| Compound | Symmetry | System | Theory | Electron affinity [eV] |
|---|---|---|---|---|
| Ni2As2O7(11-1) surface | No. 12 | from the bulk band edges | ML-DFT-HSE06 | 4.6 |